Rough figures, taken from calculations and perturbed at random

With approximate DFT-r2SCAN, we obtain for migration of the P interstitial in wurtzite BeO in P6_3mc (1- charge state) a migration barrier (in all three dimensions) of 0.85 eV.